| Crystal | Space group | System | Functional | Result |
|---|---|---|---|---|
| BaNb3PtO9 | P6222 | at 300 K | ML-DFT-r2SCAN | phonon frequency below which 90% of the heat is carried 194 1/cm |
| hexagonal Ca3NiPt3Si2 | No. 189 | - | ML-DFT-r2SCAN | R at λ = 650 nm 56.9 % |
| orthorhombic CuZnTaTe4 | No. 23 | - | ML-r²SCAN+rVV10 | vl 2.66 km/s |
| tetragonal Bi2LaO4Cl | No. 123 | - | ML-DFT-r2SCAN | predicted minimum vertical gap between the valence and conduction bands 1.99 eV |